Output of a DFT surrogate (not calculations):

We ran ML-r2SCAN + SOC on orthorhombic RbCu2TaTe4 (Pma2) and found that its spin splitting of the valence band is 1.19 meV.
When hexagonal Ca3Co(CN)3 (P63/m) is calculated with ML-r2SCAN + SOC, the spin splitting of the valence band is 0.00 meV.
We ran ML-r2SCAN + SOC on monoclinic LaBi6Sb3Te12S3 (Cc) and found that its spin splitting of the valence band is 65.56 meV.
We ran ML-r2SCAN + SOC on orthorhombic perovskite CdTiO3 (Pnma) and found that its spin splitting of the valence band is 0.00 meV.